Machine-learning estimates.

Mg3PtAg2 (P4/mmm)
functional: ML-r2SCAN
plasma frequency: 7.43 eV

lithium hexathiohypodiphosphate (P-3m1), As on the S site
functional: ML-r2SCAN with HSE06 band edges
remark: further charges may be stable
transition level above valence band (+1/0): 1.29 eV

ditantalum pentoxide (Pmmn), neutral O vacancy, O-rich regime
functional: ML-r2SCAN
formation energy: 5.13 eV

β-AlGaO3/β-Al0.75In0.25GaO3 heterojunction, strained to β-Al0.5Ga1.5O3 (001)
functional: an ML model of a dielectric-dependent hybrid+SOC
remark: this method failed a lab check
electron barrier from the first layer into the second: -0.52 eV

Ra7Ba25O32 (Pm-3m)
functional: ML-r2SCAN
formation energy: -2.70 eV/atom

RhAs on InGaP2(001)
functional: ML-r2SCAN with HSE06 band edges
remark: this method failed a lab check
electron barrier: 0.92 eV

AlP0.375Sb0.625/Al0.1875Ga0.8125Sb heterojunction, strained to InAs (001)
functional: ML-HSE06+SOC
remark: this method failed a lab check
electron barrier from the first layer into the second: 0.21 eV

Mo2N(001) on top of ScN(100)
functional: ML-r2SCAN+rVV10 with HSE06 band edges
remark: this method failed a lab check
electron barrier: -0.04 eV

V6PtZn (Pm-3)
functional: ML-r2SCAN
formation energy: -0.27 eV/atom

Sc2NiAl8 (P4/mmm)
functional: ML-r2SCAN
plasma frequency: 4.74 eV

AgTh2Nb3O12 (C2/c)
functional: ML-r2SCAN
electronic permittivity: 4.94

MgB2C2 (P-3m1)
functional: ML-r2SCAN
electron effective mass: 0.45 m_e